Nb$_2$Ag$_6$Te$_9$AsS$_2$ in P4mm by ML-r2SCAN+rVV10 → predicted band-gap energy 0.00 eV
Al$_5$Ga$_2$Bi$_5$Br$_{20}$ in P4/mmm by ML-r2SCAN+rVV10 → predicted band-gap energy 1.75 eV